Formula	Symmetry	Functional	R(633 nm) [%]
Y3PtCd3Si2	P-31c	ML-r²SCAN	49.1
ScGaO2	R-3m	ML-r²SCAN	44.8